Estimates for ideal, clean interfaces

trigonal SiTe$_2$(0001)/rhombohedral AgScO$_2$(01$\bar{1}$2) junction by ML-estimated r2SCAN+rVV10 (remark: this method failed a lab check: work of separation) -> work of separation 0.4 J/m2